# Predictions of a model fitted to DFT for known or invented materials

| crystal | symmetry | functional | shear modulus [GPa] |
|---|---|---|---|
| Sc4As2TeSe | P2/m | ML-DFT (r2SCAN) | 54 |
| Na8Yb2Pd3Cl26 | P1 | ML-r²SCAN+rVV10 | 8.0 |